Approximate values: calculated results with some random noise added.

With the approximate r²SCAN functional, the GB segregation energy at the energetically preferred site for Ti-doped Co at 650 K works out to -1.0 eV.
For Se-doped W at 800 K, the approximate r²SCAN GB segregation energy at the energetically preferred site is -2.87 eV.
Applied to Cd in an hcp Co matrix (T = 400 K), approximate r²SCAN gives the GB segregation energy at the energetically preferred site as about -0.38 eV.
In the case of Ge-doped Pd at 650 K, the GB segregation energy at the energetically preferred site from approximate r²SCAN is -0.91 eV.
This section concerns F-doped Au at 600 K, whose GB segregation energy at the energetically preferred site in approximate r²SCAN is about -0.50 eV.
Applied to Ge-doped Pd at 650 K, approximate r²SCAN gives the GB segregation energy at the energetically preferred site as -1.3 eV.
The approximate r²SCAN prediction for the GB segregation energy at the energetically preferred site of Bi in Rh at 450 K is -1.4 eV.
Approximate r²SCAN | La in an hcp Co matrix (T = 500 K) | GB segregation energy at the energetically preferred site | -0.7 eV
For Ca in Ti at 500 K, approximate r²SCAN gives the GB segregation energy at the energetically preferred site as -0.59 eV.
The short answer is that the approximate r²SCAN GB segregation energy at the energetically preferred site for Be-doped Ta at 650 K is -2.74 eV.
With the approximate r²SCAN functional, the GB segregation energy at the energetically preferred site for Cl in Ni at 750 K works out to about -1.32 eV.
The table lists the approximate r²SCAN GB segregation energy at the energetically preferred site for Tc-doped Au at 500 K as about -0.21 eV.
With the approximate r²SCAN functional, the GB segregation energy at the energetically preferred site for N in Pt at 800 K works out to about -0.67 eV.
For the GB segregation energy at the energetically preferred site of Ta-doped Mo at 650 K, approximate r²SCAN yields about -0.5 eV.
Method: approximate r²SCAN; property: GB segregation energy at the energetically preferred site; structure: Os-doped Ta at 700 K; value: -0.14 eV.
